Rough figures, taken from calculations and perturbed at random.

In this work, the metastable transition level above valence band (+5/+4) for C on O's site next to La on Zr's site in HfZrO4 (Pc, an ordered alloy) (remark: the host may rearrange around C_O–La_Zr(+5); C_O–La_Zr(+5) may not be converged) at the approximate r2SCAN level is about 2.63 eV.
The approximate HSE06 prediction for the metastable transition level above valence band (-1/-2) of the complex formed by substitutional S on the N site and substitutional C on the B site in zinc-blende BN (remark: C_B–S_N(-2) can rearrange into a lower defect; C_B–S_N(-2) has rearranged away from the named sites; C_B–S_N can rearrange into a lower defect) is about 5.48 eV.
Applied to the complex formed by substitutional Mg on the Si site and substitutional F on the C site in 4H-SiC (P6<sub>3</sub>mc, No. 186), approximate HSE06 gives the metastable transition level above valence band (+1/0) as about 2.55 eV.
According to approximate HSE06, the metastable transition level above valence band (-2/-3) for the complex formed by substitutional Ta on the Hf site and substitutional N on the O site in ferroelectric orthorhombic HfO<sub>2</sub> (remark: some electrons of N_O–Ta_Hf(-3) may be the host's own) equals 5.67 eV.
For the complex formed by substitutional C on the O site and substitutional C on the O site in baddeleyite-type HfO<sub>2</sub> (remark: a level of C_O–C_O may be missing), we find the approximate r2SCAN metastable transition level above valence band (-3/-4) to be about 2.8 eV.
What does approximate HSE06 give for the metastable transition level above valence band (0/-1) of the complex formed by substitutional Lu on the Hf site and substitutional C on the O site in monoclinic HfO<sub>2</sub> (P2<sub>1</sub>/c, No. 14)? about 3.6 eV.
The approximate r2SCAN result for the metastable transition level above valence band (0/-1) of the complex formed by an interstitial Cu atom and substitutional In on the Hf site in monoclinic HfO<sub>2</sub> (P2<sub>1</sub>/c, No. 14) is 4.6 eV.
Entry for F on O's site next to Zn on Al's site in alpha-Al2O3 (R-3c): approximate HSE06 metastable transition level above valence band (-1/-2) = about 6.59 eV.
Applied to the complex formed by substitutional Si on the Hf site and substitutional C on the O site in ferroelectric orthorhombic HfO<sub>2</sub>, approximate PBE0 gives the metastable transition level above valence band (-1/-2) as about 3.98 eV.
Here the metastable transition level above valence band (0/-1) for the complex formed by substitutional N on the O site and substitutional N on the O site in quartz-type GeO<sub>2</sub> is given by approximate r2SCAN as 3.07 eV.
The predicted metastable transition level above valence band (0/-1) for the complex formed by an interstitial H atom and a Sr-site vacancy in tetragonal SrTiO<sub>3</sub> (remark: sensitive to the host's soft mode; the perfect host can distort, which the reference lacks), using approximate HSE06, is about 0.20 eV.
Modelling the complex formed by an interstitial H atom and substitutional F on the O site in sinoite (Si<sub>2</sub>N<sub>2</sub>O) with approximate HSE06, one finds that the metastable transition level above valence band (-1/-2) is about 4.35 eV.
This section concerns Ga on Sn's site next to Na on Sn's site in α-SnO (P4/nmm), whose metastable transition level above valence band (0/-1) in approximate r2SCAN is about 0.01 eV.
The approximate r2SCAN metastable transition level above valence band (0/-1) for the complex formed by an In-site vacancy and substitutional N on the P site in zinc-blende InP (remark: N_P–v_In(0) can rearrange into a lower defect; the host may rearrange around N_P–v_In(0); N_P–v_In can rearrange into a lower defect) is 0.22 eV.
This section concerns the complex formed by an O-site vacancy and substitutional N on the O site in theta-Al<sub>2</sub>O<sub>3</sub> (C2/m, No. 12), whose metastable transition level above valence band (+1/0) in approximate r2SCAN is 3.2 eV.
Next is the complex formed by substitutional O on the C site and substitutional O on the C site in zinc-blende SiC, where approximate r2SCAN puts the metastable transition level above valence band (+3/+2) at about 0.0 eV.
Question: For the complex formed by substitutional Y on the Hf site and substitutional Ta on the Hf site in ordered Hf<sub>0.5</sub>Zr<sub>0.5</sub>O<sub>2</sub> (Pc, No. 7, an ordered alloy), what is the metastable transition level above valence band (-2/-3) in approximate HSE06? Answer: 4.9 eV.
